Machine-learning estimates, not calculations

Task: estimate the surrogate r²SCAN+rVV10 result for Nb(100) deposited on Mo5Ge3(100).
Answer: work of separation 3.32 J m-2

Q: What does surrogate r²SCAN+rVV10 give for Sn(101) deposited on Ru2B3(10-12)?
A: The work of separation is 2.62 J m-2.